The following values are all machine-learning estimates of the named functional's results, rather than calculations or measurements. Some random noise has been added.

For Fe_i–Te_S in cubic zinc monosulfide, we find the ML-DFT-HSE06 complex binding energy (neutral pair from neutral constituents, energy released on pairing) to be 0.04 eV.
For a vacancy–Ti defect pair (V_S–Ti_i) in zinc-blende ZnS, ML-DFT-HSE06 gives the E_bind (isolated defects minus complex) for neutral pair from neutral constituents as 3.1 eV.
Evaluating the E_bind for neutral pair from neutral constituents (positive if bound) for Cl on Se's site next to interstitial Sc in zinc-blende ZnSe (F-43m) with ML-DFT-HSE06 gives 0.1 eV.
Note that the ML-DFT-HSE06 association energy (neutral defects, positive means attraction) for a vacancy of O next to Ga on Ce's site in ceria (CeO2) (Fm-3m) is 0.56 eV.
Using ML-DFT-HSE06, we find that the binding energy Eb (positive if bound) for neutral defects for interstitial C adjacent to interstitial Li in GaN is about 2.3 eV.
For H on O's site next to Ru on La's site in hexagonal La2O3 (P-3m1), the complex binding energy for neutral pair from neutral constituents (energy cost of separating the pair) expected from ML-DFT-HSE06 is 0.1 eV.
ML-DFT-HSE06 | Ti incorporated on the La sublattice adjacent to Ti incorporated on the Al sublattice in rhombohedral perovskite LaAlO₃ | binding energy Eb for neutral pair from neutral constituents (energy released on pairing) | 1.1 eV
The predicted pair binding energy for neutral defects (positive if bound) for a Se–Mn defect pair (Se$_{\mathrm{O}}$–Mn$_{\mathrm{Ti}}$) in rutile TiO$_2$, using ML-DFT-HSE06, is about 1.8 eV.
For a system consisting of the (Ga_N–Sb_O) defect complex in sinoite (disilicon dinitride oxide), the ML-DFT-HSE06 pair binding energy for neutral pair from neutral constituents (energy released on pairing) is 2.5 eV.
Applied to C on O's site next to N on O's site in anatase TiO2 (I41/amd), ML-DFT-HSE06 gives the pair binding energy (energy released on pairing) for neutral pair from neutral constituents as 2.2 eV.
